Throughout this document, values are a machine-learned model's estimates of what the named functional would produce, not calculations or measurements. Some random noise has been added.

With the ML-predicted r2SCAN functional, the film-substrate work of separation (including relaxation, with the impurity remaining on the surface where it is more stable) for Pt(111) on O-ended delafossite-type PtCoO2(0001) with 6.3e14 Cl atoms per square centimetre between them (remark: not checked against measurements) works out to 0.1 J/m².
Density functional theory with ML-predicted r2SCAN+rVV10 puts the relaxed work of separation (impurity left on the energetically preferred surface) for Cu3Au(111) deposited over 3.2e14 atoms/cm² of F on Co2Si-type Ni2Si(101) (remark: this method has passed no lab check, and failed one on pairs that react) at 1.8 J/m2.
The predicted film-substrate work of separation (including relaxation, with the impurity remaining on the surface where it is more stable) for Cd(0001) bonded to CoSi(110) (FeSi structure) with Cl at a coverage of 0.82 ML in between (remark: this method has passed no lab check, and failed one on pairs that react), using ML-predicted r2SCAN+rVV10, is 0.9 J/m2.
The table lists the ML-predicted r2SCAN relaxed film-substrate work of separation for CoAl(110) deposited over a sheet density of 9.4e14 B atoms per cm² on Hf-ended HfB2(0001) (aluminium diboride structure) (remark: not checked against measurements) as 4.1 J/m².
